# Approximate values from a learned model (not simulated directly)

ML-r²SCAN gives Ti3RuAs2 (P-4m2) a C13 of 110 GPa.

ML-r²SCAN predicts that tetragonal Ca2Pd4Ga3Al intermetallic (P-4m2) has a C13 of 93 GPa.